Compound & Space group & Functional & Remark & Result \\
\hline
a-Zr–Pt–S (43 at.% Zr, 14 at.% Pt and 43 at.% S) & - & ML-r2SCAN+rVV10 & a learned potential made the glass & mass density (ρ) 7.00 g/cm3 \\
Y$_{4}$Lu$_{6}$Be$_{6}$Zn$_{2}$Se$_{23}$ & C2 & ML-DFT-r2SCAN & - & high-frequency dielectric constant ε$_{∞}$ (r2SCAN) 6.68 \\
gamma-Mg$_{2}$GeO$_{4}$ (100) & - & ML-DFT-r2SCAN & - & ionisation energy 7.86 eV \\
CuGaSeS & Cmc2$_{1}$ & ML-DFT-r2SCAN & without LO-TO splitting & ω$_{max}$(Γ) 336 cm^-1 \\